Estimates for ideal, clean interfaces

## marcasite-type NiSb2 (010) grown on hexagonal NbB2 (10-11)
estimated r2SCAN+rVV10 results
ideal work of separation: 1.31 J m⁻²